Surrogate-model predictions

zinc-blende GaAs, P_As-Cr_i pair; ML-predicted HSE06 (remark: shallow levels aren't counted); transition level above valence band (+2/+1): 0.08 eV
ZrO2 [P21/c], interstitial Ag, q = 0, monoclinic; ML-estimated r2SCAN; migration barrier: 2.01 eV
cubic BN, Li on B's site next to Se on N's site; surrogate HSE06; binding energy (positive if they attract) (between neutral defects): 6.69 eV
ferroelectric orthorhombic HfO2, La_Hf-V_Hf complex; ML-predicted HSE06; binding energy with the Fermi level at mid-gap: -0.13 eV